Machine-learning estimates, not calculations

crystal  space group  system  method  result
AlAs  -  mobile interstitial Br with charge -1, zinc-blende  estimated r2SCAN  kinetic barrier to long-range diffusion 1.1 eV
zinc-blende ZnTe  -  Zr_int carrying total charge +1  ML-estimated r2SCAN  migration barrier 1.61 eV
SiC  -  Mn(i)(+1), 4H  estimated HSE06  diffusion barrier 3.36 eV
ZnSe  -  Sn substituting Zn and migrating via a Zn vacancy with charge 0, zinc-blende  ML-predicted HSE06  activation energy for migration 1.67 eV
YOF  R-3m  -1 state of Au_int, rhombohedral  ML-predicted r2SCAN  migration enthalpy 1.34 eV
Al2O3  R-3c  interstitial As atom, q = 0, corundum  estimated HSE06  activation energy for migration 1.57 eV
InP  F-43m  interstitial N diffusion, zinc-blende, charge -1  estimated r2SCAN  rate-limiting migration barrier 1.56 eV
NiSi  -  Cl_Si-V_Si pair, orthorhombic  estimated r2SCAN  migration barrier 1.48 eV
rhombohedral LaAlO3  -  +1 state of Fe interstitial  estimated HSE06  migration barrier 1.7 eV
HfO2  Pca21  migration of interstitial copper, polar orthorhombic, charge 0  estimated r2SCAN  hopping barrier for long-range diffusion 1.17 eV
β-Ga2O3  -  Te_O with a neighbouring V_O with charge 0  ML-predicted r2SCAN  migration energy 3.59 eV
ZrO2  -  Ni interstitial in charge state +1, tetragonal  ML-predicted r2SCAN  migration barrier 1.71 eV